Estimates, from a fitted model

Columns: ML-estimated thermal conductivity [W/(m K)]; ML-estimated bulk modulus [GPa]; ML-estimated formation enthalpy [eV per atom]; ML-estimated volume per atom [Å³]; ML-estimated Debye temperature [kelvin]
KCaF3 4.4, 50, -3.74, 16.75, 419
RbBiPd 7.8, 28.2, -0.39, 32.8, 129
TbTlAg₂S₃ 0.49, 48.4, -0.96, 22.9, 186
K3InSe3 (R3m) 0.9, 18.8, -1.23, 33.2, 169
CdSbO₂Br 1.2, 45.2, -1.30, 19.10, 209
GaTl9S6 (P213) 0.45, 22.1, -0.42, 27.8, 119
Sb₄Se₇Sn 0.74, 40.4, -0.30, 27.0, 194
Ni₀.₇Zn₀.₃Te 16, 63, -0.33, 20.7, 224
Cs₃Bi₂Te₃I₆ 0.26, 12.6, -0.89, 44.7, 109
DySiS (Pnma) 9, 90, -1.54, 20.3, 371
Ca₄TmFe₃O₁₀ 3.8, 141, -2.76, 12.43, 475
Sr₃Al₃MoP₃O₁₈ 2.4, 85, -2.99, 12.65, 488
NbCu₃Se₀.₁₄S₃.₈₆ 3.6, 43.4, -0.71, 20.4, 289
TmAuSb₂ 18, 79, -0.67, 23.2, 186
Tl₆ZnAg₂Te₄Se 0.27, 27.1, -0.30, 29.5, 123